Machine-learning estimates, not calculations

- PtGe2(110)/TiPtGe(100): estimated r2SCAN+rVV10 (remark: this method failed a lab check: work of separation) work of separation per unit area 2.3 J/m^2
- Na(110)/Cr2AlC(0001): estimated r2SCAN+rVV10 work of separation per unit area 1.3 J/m^2
- HfB2(11-20)/Pt2Te3(0001): estimated r2SCAN+rVV10 work of separation per unit area 1.4 J/m^2
- Au(110)/ZnRh2O4(110): estimated r2SCAN+rVV10 (remark: this method failed a lab check: work of separation) work of separation per unit area 1.9 J/m^2
- P21/c Pd7Se2(001) on Pnma Sr2Sn(001): estimated r2SCAN+rVV10 (remark: this method failed a lab check: work of separation) work of separation per unit area 2.3 J/m^2
- Pbca PdSe2(001) on Fd-3m ZnAl2O4(100): estimated r2SCAN+rVV10 work of separation per unit area 0.6 J/m^2
- Ag(001) coating on Mo-terminated Mo3Si(110): estimated r2SCAN+rVV10 (remark: this method has passed no lab check, and failed one on pairs that react) interface separation energy 2.6 J/m^2
- MgCu2(100)/SrZn2P2(0001): estimated r2SCAN+rVV10 (remark: this method failed a lab check: work of separation) work of separation per unit area 1.7 J/m^2